- V(110) on ReB2(10−10) (rhenium diboride structure): ML-r2SCAN+rVV10 (remark: this method failed a lab check) work of separation W_sep 6.00 J m-2
- amorphous Sb-Ge-Si (18 at.% Ge and 13 at.% Si, balance Sb): an ML model of a learned potential volumetric mass density 5.35 g/cm3
- La2O5Sn (Pccn, orthorhombic), tin self-interstitial: ML-HSE06 hybrid DFT (remark: further charges may be stable) (+1/0) level relative to the valence band maximum 3.40 eV
- amorphous SiO2/HfO2 interface modified by an oxide layer of 75 at.% Pb and 25 at.% Y on a cation basis: ML-r2SCAN meta-GGA (remark: a learned potential made the glass; this method failed a lab check; the HfO2 is largely crystalline) ΔV_th -0.797 V
- ZnGaScO4 (C2/m): ML-r2SCAN+U m_e* 0.37 mₑ
- BeK2Na2P2 (C2/m, monoclinic), neutral phosphorus vacancy, μ_P at the P-rich limit: ML-r2SCAN+rVV10 defect formation energy 3.51 eV
- Re5RhYZr2(011) surface (C2221, orthorhombic): ML-r2SCAN meta-GGA specific surface energy 2.63 J m-2
- Al4HfPd5 (P-3m1, trigonal): ML-r2SCAN meta-GGA ΔE_f -0.82 eV per atom
- a-SiO2 with a crystalline HfYC2 overlayer: ML-r2SCAN meta-GGA (remark: a learned potential made the glass; this method failed a lab check) EWF 3.47 eV
- amorphous Te-Ga-Sb (32 at.% Ga and 29 at.% Sb, balance Te): an ML model of a learned potential volumetric mass density 5.54 g/cm3
- F13Ge2Sc2Te(001) surface (P-1, triclinic): ML-r2SCAN+rVV10 specific surface energy 0.28 J m-2
- monolayer PtSe2 in contact with Fe(110): ML-r2SCAN+rVV10 unrelaxed interfacial cleavage energy 1.81 J m-2